Rough figures, taken from calculations and perturbed at random

approximate HSE06 gives the nearest-neighbour pair of F substituting for O and Sc on the Hf sublattice in HfO2 (space group Pca21) a Fermi-level-dependent binding energy at the conduction band's bottom of 0.15 eV.